Surrogate-model predictions

Crystal & Method & Remark & Result \\
\hline
CuAu(101) bonded to ZrO2(−111) (baddeleyite type) & surrogate r²SCAN+rVV10 & this method failed a lab check: a work of adhesion's change between two substrates & ideal work of separation (W_sep) 0.86 J/m² \\
Pnma MoGe2(101) with an Im-3m Cr(100) overlayer & surrogate r²SCAN+rVV10 & - & separation work 3.22 J/m² \\
Fd-3m YNi2(110) with an I4/mcm Ta5Ge3(110) overlayer & surrogate r²SCAN+rVV10 & - & separation work 4.32 J/m² \\
P-31c Ti3O(10-10) with a P63/mmc Ti2AlC(0001) overlayer & surrogate r²SCAN+rVV10 & - & separation work 3.54 J/m² \\
R-3m Bi(0001) with a Fm-3m HoS(100) overlayer & surrogate r²SCAN+rVV10 & - & separation work 0.81 J/m² \\
I4/m Ga2Te5(121) with a Pmmn Cu3Sn(001) overlayer & surrogate r²SCAN+rVV10 & this method failed a lab check: work of separation & separation work 0.86 J/m² \\
I-4 ZnGa2Se4(100) with a Pm-3m ThTe(110) overlayer & surrogate r²SCAN+rVV10 & this method failed a lab check: work of separation & separation work 1.04 J/m² \\
P-3m1 La2O3(01-11) with a F-43m GaAs(111)B overlayer & surrogate r²SCAN+rVV10 & - & separation work 0.98 J/m² \\
R-3m KDyS2(10-14) with an I41/amd Mo2N(100) overlayer & surrogate r²SCAN+rVV10 & this method failed a lab check: work of separation & separation work 1.24 J/m² \\
I41/a HfGeO4(001) with a Fd-3m Ge(110) overlayer & surrogate r²SCAN+rVV10 & - & separation work 0.53 J/m² \\
Im-3m W(110) with an I4/mcm Ta2Ni(211) overlayer & surrogate r²SCAN+rVV10 & - & separation work 5.42 J/m² \\
Pnma SnSe(100) with a P-3m1 CaCd2P2(10-11) overlayer & surrogate r²SCAN+rVV10 & - & separation work 0.49 J/m² \\
C2/c SrSiO3(11-1) with a C2/c Ta6S(100) overlayer & surrogate r²SCAN+rVV10 & this method failed a lab check: work of separation & separation work 1 J/m² \\
P63/mmc Ta2AlC(0001) with a Pnma CoB(001) overlayer & surrogate r²SCAN+rVV10 & - & separation work 6.57 J/m² \\
R-3m KErTe2(10-14) with a Fm-3m KBr(100) overlayer & surrogate r²SCAN+rVV10 & - & separation work 0.48 J/m² \\
TiAl(101) on BN(0001) (layered boron nitride structure) & surrogate r²SCAN+rVV10 & this method failed its lab check & ideal work of separation (W_sep) 0.29 J/m² \\
Pna21 ZnCl2(010) on F-43m NbFeSb(110) & surrogate r²SCAN+rVV10 & - & separation work 1.23 J/m² \\
Im-3m Li(111) with a Pm-3m FeNi3(111) overlayer & surrogate r²SCAN+rVV10 & - & separation work 2.27 J/m² \\
P63mc BeO(10-10) with a Fm-3m NbC(100) overlayer & surrogate r²SCAN+rVV10 & this method failed a lab check: work of separation & separation work 0.71 J/m² \\
R-3m RbNdO2(0001) with a Fm-3m K2SnCl6(111) overlayer & surrogate r²SCAN+rVV10 & - & separation work 0.63 J/m² \\
F-43m CdTe(100) with a Fm-3m TaC(100) overlayer & surrogate r²SCAN+rVV10 & this method failed a lab check: work of separation & separation work 0.88 J/m² \\
P63/mcm Hf5Ge3(10-10) on P4/mbm Nb3Si2(110) & surrogate r²SCAN+rVV10 & - & separation work 4.2 J/m² \\
I-42m Cu2ZnSiTe4(001) on Fm-3m Ba2MgWO6(100) & surrogate r²SCAN+rVV10 & - & separation work 1.15 J/m² \\
Cmce CoGe2(111) with an I4/mcm Co2B(110) overlayer & surrogate r²SCAN+rVV10 & - & separation work 3.91 J/m² \\